Estimates from a network trained on simulations for known or invented materials (not simulated directly):

Task: estimate the ML-r2SCAN meta-GGA result for tetragonal RuPtSc4 (space group P4/mmm).
Answer: ω_p,max 3.41 eV

Task: estimate the ML-r2SCAN meta-GGA result for hexagonal Y3PdCu2In3 (space group P-62m).
Answer: ω_p,max 5.06 eV

Task: estimate the ML-r2SCAN meta-GGA result for monoclinic Sr2Bi2Al3 (space group C2/m).
Answer: ω_p,max 3.86 eV

Task: estimate the ML-r2SCAN meta-GGA result for La3Rh2B4 (space group P-6).
Answer: ω_p,max 3.15 eV

Q: What does ML-r2SCAN meta-GGA give for ScCo6Au4Si2 (space group P1)?
A: The ω_p,max is 3.16 eV.

Q: What does ML-r2SCAN meta-GGA give for tetragonal Ba7Sr7Al3Ge2 (space group P-42m)?
A: The ω_p,max is 1.01 eV.

Q: What does ML-r2SCAN meta-GGA give for Mg2TiAl3 (space group Cmcm)?
A: The ω_p,max is 3.80 eV.

Q: What does ML-r2SCAN meta-GGA give for hexagonal tin(II) selenide (space group P63/mmc)?
A: The ω_p,max is 1.98 eV.

Task: estimate the ML-r2SCAN meta-GGA result for tetragonal ScNi2Sn2Si (space group I4/mmm).
Answer: ω_p,max 4.81 eV

Task: estimate the ML-r2SCAN meta-GGA result for orthorhombic Sn8Pd2Pt (space group Immm).
Answer: ω_p,max 5.39 eV

Task: estimate the ML-r2SCAN+rVV10 result for orthorhombic PtW12Au2 (space group Pca21).
Answer: ω_p,max 4.45 eV

Task: estimate the ML-r2SCAN meta-GGA result for Sr8Fe3N8 (space group C2/m).
Answer: ω_p,max 0.81 eV

Task: estimate the ML-r2SCAN meta-GGA result for Ca2Pd4In3Ga (space group P-4m2).
Answer: ω_p,max 5.28 eV

Q: What does ML-r2SCAN meta-GGA give for Sr2Rh3PdGa4 (space group P-4m2)?
A: The ω_p,max is 4.19 eV.

Task: estimate the ML-r2SCAN meta-GGA result for monoclinic Ca2PdGa3 (space group Cm).
Answer: ω_p,max 4.48 eV

Q: What does ML-r2SCAN meta-GGA give for orthorhombic FeNiIrPt (space group Pmmm)?
A: The ω_p,max is 5.57 eV.

Task: estimate the ML-r2SCAN meta-GGA result for orthorhombic Nb5Cu6Zr (space group Immm).
Answer: ω_p,max 4.79 eV

Task: estimate the ML-r2SCAN meta-GGA result for Ta3Rh4Zn (space group P4/mmm).
Answer: ω_p,max 6.09 eV

Q: What does ML-r2SCAN meta-GGA give for hexagonal HgCo6Te4 (space group P-6m2)?
A: The ω_p,max is 2.45 eV.

Task: estimate the ML-r2SCAN meta-GGA result for tetragonal MgZrPd2 (space group P4/mmm).
Answer: ω_p,max 6.06 eV

Q: What does ML-r2SCAN meta-GGA give for tetragonal Ba2Pt4RuGe3 (space group P4mm)?
A: The ω_p,max is 4.09 eV.

Task: estimate the ML-r2SCAN meta-GGA result for orthorhombic NdPtSn2 (space group Immm).
Answer: ω_p,max 4.03 eV

Q: What does ML-r2SCAN meta-GGA give for Sc5Ni2Al4 (space group Pbam)?
A: The ω_p,max is 4.03 eV.

Q: What does ML-r2SCAN meta-GGA give for orthorhombic NbRuMg (space group Pmma)?
A: The ω_p,max is 4.72 eV.